# Estimates from a network trained on simulations for known or invented materials (not first-principles results)

[ML-r2SCAN+rVV10] tetragonal Rb₂HgO₂(101)/tetragonal Ba₂TiSi₂O₈(100) junction (remark: this method failed a lab check): work of separation = 0.65 J/m²
[ML-r2SCAN] NiO in P63/mmc, neutral Ni vacancy, Ni-rich: formation energy = 2.68 eV
[ML-r2SCAN] GdO₆OsRa₂ in Fm3̄m, No. 225: electronic permittivity by r2SCAN = 5.51
[ML-r2SCAN] Sb dissolved in Au at 550 K: free energy of segregation to grain boundaries = -0.36 eV
[ML-r2SCAN+rVV10 with HSE06 band edges] cubic GeTe(100) with a tetragonal NbAs(001) overlayer, coincidence cell 3 (remark: this method failed a lab check): electron barrier = 0.37 eV
[ML-r2SCAN] Sr2Pt3Al in Pmm2: shear modulus = 32.3 GPa
[ML-r2SCAN+rVV10] amorphous zinc indium gallium tin oxide (Zn₀.₃₇In₀.₂₇Ga₀.₂₄Sn₀.₁₂O₁.₃₇₅) (remark: a learned potential made the glass): formation energy = -1.76 eV/atom
[ML-r2SCAN] F₆MgPbZn in P3̄1c, No. 163: hole mass = 1.40 m_e
[ML-r2SCAN+rVV10 with HSE06 band edges] ML α-In₂Se₃ (tetrahedral In down) on a Sn(101) electrode (remark: this method failed a lab check): electron barrier = 0.32 eV
[ML-r2SCAN+rVV10] Cl₃H₄I₃NSb in I4̄2m, No. 121: formation energy = -0.56 eV/atom
[ML-r2SCAN] Ca₃GdSb₃ in Cc, No. 9: formation energy = -1.27 eV/atom
[ML-r2SCAN+rVV10] Sc2ZnN in Cmcm, (010) surface: work function = 4.47 eV
[ML-r2SCAN] CaMgFeF6 in P312: bulk modulus = 83 GPa
[ML-r2SCAN+rVV10] cubic TaC(100)/tetragonal Y₂Ge₂O₇(101) junction (remark: this method failed a lab check): work of separation = 1.43 J/m²
[ML-r2SCAN+rVV10] amorphous zirconium lanthanum oxide (Zr₀.₆₈La₀.₃₂O₁.₈₄) (remark: a learned potential made the glass): density = 5.74 g/cm³
[ML-HSE06+SOC] In₀.₈₁₂₅Ga₀.₁₈₇₅As₀.₃₁₂₅P₀.₆₈₇₅/CdTe₀.₀₆₂₅S₀.₉₃₇₅, strained to AlAs₀.₆₂₅Sb₀.₃₇₅ (110) (remark: this method failed a lab check): electron barrier from the first layer into the second = -0.13 eV
[ML-r2SCAN] V5GeSi2 in I4/mcm, (213) surface: work function = 4.30 eV
[ML-r2SCAN+rVV10] amorphous indium tin silicon oxide (In₀.₄₇Sn₀.₂₈Si₀.₂₅O₁.₇₆₅) (remark: a learned potential made the glass): Young's modulus = 100 GPa
[ML-r2SCAN+rVV10] cubic Laves phase ScNi₂(110)/cubic CaO(100) junction (remark: this method failed a lab check): work of separation = 1.44 J/m²
[ML-r2SCAN] Sc2SiS in Cmcm: formation energy = -1.47 eV/atom
[ML-r2SCAN+rVV10] AgNa3In4Se8 in P1: shear modulus = 9.8 GPa
[ML-r2SCAN] AgBa₅Zn₄ in P4/mmm, No. 123: resistivity at 300 K = 48 μΩ cm
[ML-r2SCAN] (111)-oriented AlHgRbSe₃ surface in C2/c, No. 15: surface energy = 0.24 J/m2
[ML-r2SCAN] amorphous aluminum hafnium lanthanum zirconium oxide (Al₀.₃₅Hf₀.₂₇La₀.₂₆Zr₀.₁₂O₁.₆₉₅) (remark: a learned potential made the glass): static dielectric constant = 17.9